Learned estimates of DFT results for real and hypothetical materials:

When the crystalline Mo3WN4/a-ZrO2 interface, interfacial oxygen 4.5 nm⁻² is calculated with ML-DFT-r2SCAN (remark: a learned potential made the glass; this method failed a lab check), the effective metal work function is 4.79 eV. We ran ML-DFT-r2SCAN on GaSb(001) covered by Ta2Co and found that its interfacial energy per unit area (γ_int) is 0.87 J m-2.